Predictions of a model fitted to DFT for materials that may not exist (not simulated directly).

amorphous Ba-Sn-Al-O (cation ratio Ba:Sn:Al = 47:35:18) / ML-r2SCAN+rVV10 (remark: a learned potential made the glass) / ΔE_form -2.60 eV/atom
amorphous Zn-Sn-Mg-Ga-O (cation ratio Zn:Sn:Mg:Ga = 74:11:8:7) / ML-r2SCAN+rVV10 (remark: a learned potential made the glass) / ΔE_form -1.72 eV/atom
amorphous Al24.7Hf12.5Si3.2O41.7N17.9 / ML-r2SCAN+rVV10 (remark: a learned potential made the glass) / ΔE_form -2.73 eV/atom
amorphous nickel-carbon-oxygen (54 at.% Ni, 33 at.% C and 13 at.% O, mass density 2.122 g cm⁻³) / ML-r2SCAN+rVV10 (remark: a learned potential made the glass) / ΔE_form 0.05 eV/atom
amorphous Sn-Si-Al-Zr-O (cation ratio Sn:Si:Al:Zr = 39:26:23:12) / ML-r2SCAN+rVV10 (remark: a learned potential made the glass) / ΔE_form -2.55 eV/atom
amorphous Si20.3Zr13.6O62.8N3.3 / ML-r2SCAN+rVV10 (remark: a learned potential made the glass) / ΔE_form -3.09 eV/atom
amorphous Si55Fe45 oxynitride with 52% N / ML-r2SCAN+rVV10 (remark: a learned potential made the glass) / ΔE_form -1.60 eV/atom
amorphous arsenic-antimony-selenium-sulfur (3 at.% As, 53 at.% Sb, 14 at.% Se and 30 at.% S) / ML-r2SCAN+rVV10 (remark: a learned potential made the glass) / ΔE_form -0.08 eV/atom
amorphous zirconium-nitrogen (31 at.% Zr and 69 at.% N, mass density 2.895 g cm⁻³) / ML-r2SCAN+rVV10 (remark: a learned potential made the glass) / ΔE_form -1.16 eV/atom
amorphous Zn-In-Al-O (cation ratio Zn:In:Al = 60:24:16) / ML-r2SCAN+rVV10 (remark: a learned potential made the glass) / ΔE_form -1.90 eV/atom
amorphous arsenic-selenium-sulfur (33 at.% As, 55 at.% Se and 12 at.% S) / ML-r2SCAN+rVV10 (remark: a learned potential made the glass) / ΔE_form -0.01 eV/atom
amorphous Mo78Al18Ca4 oxide / ML-r2SCAN+rVV10 (remark: a learned potential made the glass) / ΔE_form -2.43 eV/atom